Predictions of a model fitted to DFT for known or invented materials (not simulated directly):

(101)-oriented tetragonal Li₂PrGaO₄ surface [I-42m] | ML-LDA | surface energy 1.32 J/m²
amorphous Sc39Al31Zr30 oxide | an ML model of a learned potential | mass density ρm 4.09 g/cm3
Rh4IrZnGa2 [P4/mmm] | ML-r²SCAN | formation energy -0.47 eV atom⁻¹
Pm-3m KMgF3(100) on P63mc ZnO(11-20) | ML-r2SCAN+rVV10 (remark: this method failed a lab check) | ideal work of separation (W_sep) 1.32 J/m²
tetragonal CaCrMoO₄ [I4/m] | ML-r2SCAN+U | predicted energy gap 2.19 eV
iridium in platinum at 600 K | ML-r²SCAN | GB segregation free energy 0.05 eV
Mn₂Au (001) (I4/mmm)/SiO₂ (101) (P4₁2₁2) stack | ML-r2SCAN+rVV10 (remark: this method failed a lab check) | ideal work of separation (W_sep) 2.29 J/m²
RhN [P42/mnm], (301) surface | ML-r²SCAN | work function φ 5.01 eV
orthorhombic In₄SnIr₂O₈ [Cmcm] | ML-r²SCAN | formation energy -1.34 eV atom⁻¹
amorphous 80La₂O₃·20Nb₂O₅ | ML-r²SCAN (remark: a learned potential made the glass) | static k value 25.6
monoclinic In₂Ag₅Sb₃Te₁₀ [Pm] | ML-r2SCAN+rVV10 | isotopically pure average lattice thermal conductivity at 300 K (r2SCAN, BTE) 0.42 W m-1 K-1
Al₀.₈₇₅Ga₀.₁₂₅As/Ge interface, coherently strained to (001)-oriented GaAs | ML-HSE06 with spin–orbit coupling (remark: this method failed a lab check) | conduction-band offset (second layer minus the first layer) -0.06 eV
Cu₃Ta in contact with a-ZrO₂ | ML-r²SCAN (remark: a learned potential made the glass) | work of adhesion Wad for rigid separation 1.55 J/m²
rhombohedral Y₂₆Al₄In₅Pt [R3m] | ML-r²SCAN | predicted energy gap 0.00 eV
monoclinic Ca₂MgScS₄ [P2/m] | ML-r²SCAN | shear modulus of elasticity 51 GPa
MgZrN2 [I41/amd], Ti on Mg's site | ML-DD-RSH-CAM (remark: further charges may be stable) | (−1/0) CTL above the VBM 2.16 eV
Zn₂SnO₄ (010) (Imma) [spinel (110)]/CsS (101) (Immm) interface | ML-r2SCAN+rVV10 with HSE06 band edges | valence-band offset (film minus the substrate) -1.12 eV
amorphous Zn56Ta29Co15 oxide | ML-r2SCAN+rVV10 (remark: a learned potential made the glass) | material density 6.70 g/cm3
monoclinic GaV₃S₉ [C2/c] | ML-r²SCAN | predicted energy gap 0.44 eV
(21-30)-oriented hexagonal Hf₃Se₄ surface [P6₃/m] | ML-r²SCAN | surface energy 0.77 J/m²
4H-SiC–a-B₂O₃ interface | ML-r2SCAN with hybrid band edges (remark: a learned potential made the glass; this method failed a lab check) | conduction band offset (CBO, the insulator relative to the semiconductor) 3.68 eV
orthorhombic VW₄O₁₂ [Fmmm] | ML-HSE | predicted energy gap 0.00 eV
MgNa2F4 [I4/mmm] | ML-HSE | predicted energy gap 8.54 eV
Gd3AlC [Pm-3m] | ML-r²SCAN | Drude plasma frequency 1.17 eV